{"compound": "NbTl4In2SiNi6", "space_group": "P1", "method": "ML-r²SCAN", "bulk elastic modulus [GPa]": 70}
{"compound": "Pt3Sn(111) bonded to LiYF4(112) (scheelite structure)", "method": "ML-r²SCAN+rVV10 with HSE06 band edges", "n-type barrier height [eV]": 4.71}
{"compound": "TiO(MoO4)·H2O", "space_group": "P-1", "method": "ML-r²SCAN", "formation energy from the elements [eV atom⁻¹]": -2.11}
{"compound": "K2Na2NiAs2", "space_group": "R-3m, rhombohedral", "method": "ML-r²SCAN+rVV10", "electron effective mass m* [mₑ]": 1.40}
{"compound": "Nb2AlC(0001) (P63/mmc) deposited on AgScO2(0001) (R-3m)", "method": "ML-r²SCAN+rVV10", "remark": "this method failed a lab check", "work of separation [J/m^2]": 2.23}
{"compound": "Rh2CuSn", "space_group": "Fm-3m, cubic", "system": "one rhodium and one copper atom with their lattice sites swapped, charge: 0", "method": "ML-r²SCAN", "E_f (close antisite pair) [eV]": 0.92}
{"compound": "Nb2VZn2Ge3Pt6S2", "space_group": "P4/nmm, tetragonal", "method": "ML-HSE", "estimated band gap [eV]": 0.00}
{"compound": "Sn(101)/monolayer HfS2 contact", "method": "ML-r²SCAN+rVV10 with HSE06 band edges", "remark": "this method failed a lab check", "n-type barrier height [eV]": 0.28}
{"compound": "nickel-tungsten metallic glass (51 at.% Ni and 49 at.% W)", "method": "ML-r²SCAN", "remark": "a learned potential made the glass", "formation energy E_f [eV atom⁻¹]": 0.22}
{"compound": "TiNiTe", "space_group": "F-43m, cubic", "method": "ML-r²SCAN+rVV10, without spin-orbit coupling, averaged at 300 K, over all directions", "average hole effective mass [mₑ]": 1.25}
{"compound": "Al14Te13S8", "space_group": "R3, rhombohedral", "method": "ML-HSE06+D3", "estimated band gap [eV]": 2.70}
{"compound": "BiIn2GaS6", "space_group": "P21/m", "system": "Sb on Bi's site", "method": "ML-r²SCAN+rVV10 with HSE06 band edges", "remark": "further charges may be stable", "E(0/-) - E_VBM [eV]": 2.23}
{"compound": "a-Si11.6In11.3Sn8.1Ti4.2O64.8", "method": "ML-r²SCAN+rVV10", "remark": "a learned potential made the glass", "formation energy E_f [eV atom⁻¹]": -2.34}
{"compound": "In0.4375Ga0.5625As0.9375Sb0.0625/InAs on InP(001)", "method": "ML-HSE06 + spin-orbit coupling", "remark": "this method failed a lab check", "conduction-band offset (InAs minus In0.4375Ga0.5625As0.9375Sb0.0625) [eV]": -0.18}
{"compound": "bilayer VIrTe4", "method": "ML-r²SCAN+rVV10", "remark": "this method failed a lab check", "work of separation [J/m^2]": 0.413}
{"compound": "Mn8Fe3Co6Ge3", "space_group": "Cmmm, orthorhombic", "method": "ML-r²SCAN", "estimated band gap [eV]": 0.00}
{"compound": "Sc2Ru3Sn (10-11)", "space_group": "R-3m, rhombohedral", "method": "ML-r²SCAN", "WF [eV]": 3.43}
{"compound": "BaTiO3–KxNa1−xNbO3 (x = 0.5) heterointerface, coherently strained to (001)-oriented PrLuO3", "method": "an ML model of a dielectric-dependent hybrid + spin-orbit coupling", "remark": "this method failed a lab check", "conduction-band offset (K0.5Na0.5NbO3 minus BaTiO3) [eV]": -0.32}
{"compound": "crystalline TaCr gate on a-HfO2, with 7 O/nm² at the interface", "method": "ML-r²SCAN", "remark": "a learned potential made the glass", "rigid work of separation [J/m^2]": 2.91}
{"compound": "Ge2BrI2", "space_group": "R-3m, rhombohedral", "method": "ML-rev-vdW-DF2", "estimated band gap [eV]": 0.00}
{"compound": "SrTiO3(110) (Pm-3m) on Si2CN4(100) (Aea2)", "method": "ML-r²SCAN+rVV10 with HSE06 band edges", "valence-band offset (SrTiO3 minus Si2CN4) [eV]": -0.86}
{"compound": "LaNZn", "space_group": "P-62m, hexagonal", "method": "ML-r²SCAN", "Drude plasma energy ħΩ_p [eV]": 2.19}
{"compound": "Mg4GeN4", "space_group": "P-1", "system": "(-221) surface, from the bulk band edges", "method": "ML-r²SCAN", "E_vac − E_VBM [eV]": 4.80}
{"compound": "Ba8Sr2In", "space_group": "C2/m, monoclinic", "method": "ML-r²SCAN", "estimated band gap [eV]": 0.00}
{"compound": "ordered In2Sb3Te1.5S0.5 (111)", "space_group": "Cmmm, orthorhombic", "method": "ML-r²SCAN+rVV10", "WF [eV]": 4.57}
{"compound": "Sr7Hf(BO3)6", "space_group": "R-3, rhombohedral", "system": "Li atom occupying a Sr lattice site (LiSr)", "method": "ML-DD-RSH-CAM", "remark": "further charges may be stable", "E(0/-) - E_VBM [eV]": 2.57}
{"compound": "SrNiF6(11-20) (R-3m) with a Rh(100) (Fm-3m) overlayer", "method": "ML-r²SCAN+rVV10 with HSE06 band edges", "remark": "this method failed a lab check", "n-type barrier height [eV]": 0.44}
{"compound": "Mg4CoB14", "space_group": "C2/m, monoclinic", "method": "ML-r²SCAN", "G [GPa]": 124}
{"compound": "BaIn4Sb2O12 (10-11)", "space_group": "P-3, trigonal", "system": "from the bulk band edges", "method": "ML-r²SCAN", "E_vac − E_VBM [eV]": 7.19}
{"compound": "YVO4", "space_group": "Cmcm, orthorhombic", "system": "Si atom occupying a vanadium lattice site (Si_V), in the growth that favours it most", "method": "ML-r²SCAN with HSE06 band edges", "remark": "further charges may be stable", "defect formation enthalpy with the Fermi energy at midgap [eV]": 1.01}
{"compound": "a-SiO2/(Sr,Zr)Ox/a-HfO2 (Sr:Zr = 75:25 in the interlayer)", "method": "ML-r²SCAN", "remark": "a learned potential made the glass; this method failed a lab check; the HfO2 is largely crystalline", "ΔVt [V]": -0.946}
{"compound": "SrHfxSn1−xO3 (x = 0.25)–SrSnO3 heterointerface, coherently strained to (001)-oriented SrSnO3", "method": "an ML model of a dielectric-dependent hybrid + spin-orbit coupling", "remark": "this method failed a lab check", "conduction-band offset (SrSnO3 minus SrHf0.25Sn0.75O3) [eV]": -1.08}